Machine-learning estimates, not calculations

{"compound": "tetragonal TiAl (110)/trigonal SrMg2N2 (10-11)", "method": "estimated r2SCAN+rVV10", "remark": "this method failed a lab check: work of separation", "work of separation W_sep [J m⁻²]": 1.1}
{"compound": "Fm-3m VN(100) on P4/mmm CuAu(001)", "method": "estimated r2SCAN+rVV10", "work of separation W_sep [J m⁻²]": 2.8}
{"compound": "I4/mmm Pa(110) on F-43m SiC(111)A", "method": "estimated r2SCAN+rVV10", "remark": "this method failed a lab check: work of separation", "work of separation W_sep [J m⁻²]": 5.2}
{"compound": "tetragonal ZrSiS (001)/B2 LiTl (110)", "method": "estimated r2SCAN+rVV10", "work of separation W_sep [J m⁻²]": 0.8}
{"compound": "Fd-3m PrPt2(111) on Fd-3m ZrW2(111)", "method": "estimated r2SCAN+rVV10", "work of separation W_sep [J m⁻²]": 4.9}
{"compound": "P-6m2 WN(10-10) on P63mc MgTe(10-10)", "method": "estimated r2SCAN+rVV10", "remark": "this method failed a lab check: work of separation", "work of separation W_sep [J m⁻²]": 0.4}
{"compound": "cubic ScPt3 (110)/orthorhombic Bi2S3 (100)", "method": "estimated r2SCAN+rVV10", "remark": "this method failed a lab check: work of separation", "work of separation W_sep [J m⁻²]": 1.6}
{"compound": "tetragonal YSi2 (001)/orthorhombic GeSe (001)", "method": "estimated r2SCAN+rVV10", "remark": "this method failed a lab check: work of separation", "work of separation W_sep [J m⁻²]": 0.7}
{"compound": "L12 PaIr3 (110)/tetragonal TiAlN2 (110) [rock salt (100)]", "method": "estimated r2SCAN+rVV10", "work of separation W_sep [J m⁻²]": 3}
{"compound": "cubic ScB12 (100)/orthorhombic Bi2TeO6 (010)", "method": "estimated r2SCAN+rVV10", "remark": "this method failed a lab check: work of separation", "work of separation W_sep [J m⁻²]": 2.8}
{"compound": "hexagonal TaB2 (0001)/α-CaF2 (110)", "method": "estimated r2SCAN+rVV10", "remark": "this method failed a lab check: work of separation", "work of separation W_sep [J m⁻²]": 0.8}
{"compound": "cubic MgPd (110)/Cu3Au-type VIr3 (100)", "method": "estimated r2SCAN+rVV10", "work of separation W_sep [J m⁻²]": 3.8}
{"compound": "hexagonal YSF (10-10)/monoclinic NdS2 (100)", "method": "estimated r2SCAN+rVV10", "work of separation W_sep [J m⁻²]": 0.8}
{"compound": "hexagonal MnAs (10-10)/tetragonal SnO2 (110)", "method": "estimated r2SCAN+rVV10", "remark": "this method failed a lab check: work of separation", "work of separation W_sep [J m⁻²]": 1.2}
{"compound": "cubic HfRu (110)/CsCl-type TbMg (110)", "method": "estimated r2SCAN+rVV10", "work of separation W_sep [J m⁻²]": 2.9}
{"compound": "P21/c Pd7Se2(100) on Fm-3m HfB12(111)", "method": "estimated r2SCAN+rVV10", "work of separation W_sep [J m⁻²]": 3.6}